A fitted model's guesses for possibly hypothetical materials (not first-principles results)

| Compound | Theory | Interface energy [J/m²] |
|---|---|---|
| VN on Cd2SeTe(001) | ML-DFT (r2SCAN) | 0.6 |